# Properties predicted by machine learning (not simulated directly)

crystal, theory, Gibbs energy of GB segregation [eV]
Bi solute in Ta at 550 K, ML-r²SCAN, -0.74
La in Al at 450 K, ML-r²SCAN, -1.82
As solute in Cu at 550 K, ML-r²SCAN, -0.61
In solute in Ti at 500 K, ML-r²SCAN, -0.24